Estimates, from a fitted model

Each compound, then its ML-estimated energy gap [eV]
RbLa<sub>2</sub>Ag<sub>3</sub>S<sub>5</sub> is 2.4
SrZrHgSe<sub>4</sub> is 1.9
Ag<sub>3</sub>NbS<sub>3.45</sub>Se<sub>0.55</sub> is 2.3
Li<sub>2</sub>Au<sub>2</sub>Ti<sub>3</sub>O<sub>10</sub> is 2.6
SrCo(CO<sub>3</sub>)<sub>2</sub> is 3.9
VC<sub>5</sub>BrO<sub>5</sub> (#62) is 2.8
CsNi<sub>1.97</sub>Mg<sub>0.03</sub>Bi<sub>3</sub>O<sub>7</sub> is 2.2
Ag<sub>2</sub>GeHgSe<sub>2</sub>S<sub>2</sub> is 1.5
Al<sub>0.63</sub>Ga<sub>0.37</sub>As is 2.2
LaSbSSeO is 1.0
Y<sub>3</sub>Ga<sub>0.2</sub>In<sub>0.8</sub>S<sub>6</sub> (#18) is 2.5
AgBi<sub>3</sub>Li<sub>6</sub>S<sub>8</sub> is 1.3
CsIn<sub>0.5</sub>Bi<sub>0.5</sub>S<sub>2</sub> is 2.1
SrCa<sub>2</sub>Ho<sub>4</sub>Se<sub>9</sub> is 2.3
BaGe<sub>4</sub>S<sub>9</sub> is 3.1
YCuBr<sub>2</sub> is 1.3
RbNb<sub>3</sub>(SeO<sub>6</sub>)<sub>2</sub> is 3.5
CuBiSO<sub>0.5</sub>Te<sub>0.5</sub> is 0.53
K<sub>2</sub>ZnCl<sub>6</sub> is 3.2
HfCdO<sub>3</sub> is 4.2
K<sub>2</sub>SnI<sub>5</sub>Br (#225) is 1.5
ScCuBiS3 is 1.0
Er4Se3O4 is 1.8
Cs2MnMo2O8 is 2.8
CsSn<sub>0.23</sub>Ge<sub>0.77</sub>Br<sub>3</sub> is 2.3
MgTl<sub>4</sub>In<sub>2</sub>Te<sub>6</sub> is 1.0
NaAsSO is 2.8
Ba<sub>2</sub>Mg<sub>0.02</sub>Zn<sub>0.18</sub>B<sub>2</sub>S<sub>5.2</sub> is 3.5
Al<sub>0.8</sub>Zn<sub>0.2</sub>Cl<sub>2</sub> is 5.3
Co2.8V0.2O4 is 1.5
Y<sub>2</sub>Se<sub>3</sub> is 2.2
KRbY<sub>8</sub>Bi<sub>4</sub>Se<sub>19</sub> is 1.1